Machine-learning estimates, not calculations

Compound	Symmetry	System	Theory	Result
TiO2	I41/amd	Fe on Ti moving with a neighbouring V_Ti in charge state -4, anatase	ML-estimated r2SCAN	migration energy 2.17 eV
Si2N2O	-	interstitial Se with charge 0, orthorhombic	surrogate HSE06	migration barrier 0.77 eV
BeO	P63mc	interstitial Au carrying total charge -1, wurtzite	ML-r2SCAN	rate-limiting migration barrier 1 eV
C	Fd-3m	Zn_i in charge state +2, diamond-cubic	surrogate r2SCAN	rate-limiting migration barrier 1.34 eV
GaP	F-43m	interstitial Ca diffusion, zinc-blende, charge +2	ML-estimated r2SCAN	migration energy 1.4 eV
zinc-blende CdTe	-	N on Te moving with a neighbouring V_Te in the +3 charge state	ML-estimated r2SCAN	long-range migration barrier 1.23 eV
ZrO2	P21/c	interstitial N atoms with charge +1, monoclinic	ML-HSE06	hopping barrier for long-range diffusion 2.47 eV
Ge	Fd-3m	+3 state of W_i, diamond-cubic	surrogate r2SCAN	energy barrier for diffusion (excluding formation) 1.41 eV
Si	Fd-3m	Ba_Si-V_Si pair, q = -2, diamond-cubic	surrogate r2SCAN	kinetic barrier to long-range diffusion 2.61 eV
CaF2	Fm-3m	arsenic migration by the interstitial mechanism, fluorite-type, charge +1	ML-estimated HSE06	activation energy for migration 1.17 eV
zinc-blende GaSb	-	interstitially diffusing Ca in charge state +2	surrogate r2SCAN	migration barrier 1.31 eV
Ga2O3	C2/m	interstitial Bi atom in the +1 charge state, β-phase	surrogate r2SCAN	migration barrier 0.93 eV
BN	-	interstitial Cu atoms in the +2 charge state, zinc-blende	ML-r2SCAN	diffusion barrier 0.96 eV
ZnSe	-	W in interstitial configuration carrying total charge +2, zinc-blende	ML-estimated HSE06	diffusion barrier 1.25 eV
wurtzite ZnO	-	Al interstitial [+1]	surrogate r2SCAN	migration barrier 1.09 eV
YOF	-	Zr_i with charge +2, rhombohedral	ML-predicted r2SCAN	diffusion barrier 1.87 eV